compound	symmetry	functional	result
PbGe4O9	P4/mbm	ML-DFT (r2SCAN)	electronic dielectric constant 3.8
BaYAuS3	Cmcm	ML-hybrid DFT (HSE06)	electronic dielectric constant 6.1
MgSnAsP	I212121	ML-DFT (r2SCAN)	electronic dielectric constant 9
orthorhombic As2O5	-	ML-DFT-PBEsol	electronic dielectric constant 3.7
CaMg5P4	P21	ML-DFT (r2SCAN)	high-frequency dielectric constant ε_∞ (r2SCAN) 7.4
SrY2O4	Fd-3m	ML-DFT (r2SCAN)	electronic dielectric constant 3.5
TlFeBr4	Pnna	ML-hybrid DFT (HSE06)	electronic dielectric constant 4.0
Cs5Ta2Nb3O10Cl10	Cm	ML-DFT (r2SCAN)	electronic dielectric constant 3.5
In2SnO5	Cmcm	ML-DFT (r2SCAN)	high-frequency dielectric constant ε_∞ (r2SCAN) 3.9
AlGeTaO6	Pbcn	ML-DFT (r2SCAN)	high-frequency dielectric constant ε_∞ (r2SCAN) 4.4
BaSb2O6	Cmcm	ML-DFT (r2SCAN)	high-frequency dielectric constant ε_∞ (r2SCAN) 3.6
Cs2NaTlCl4	P1	ML-hybrid DFT (HSE06)	electronic dielectric constant 2.7